| Crystal | Method | Remark | Young modulus [GPa] |
|---|---|---|---|
| amorphous Ta39P31W30 oxide | ML-r²SCAN+rVV10 | a learned potential made the glass | 54 |
| a-Te63Se28Ge9 | ML-r²SCAN+rVV10 | a learned potential made the glass | 17.7 |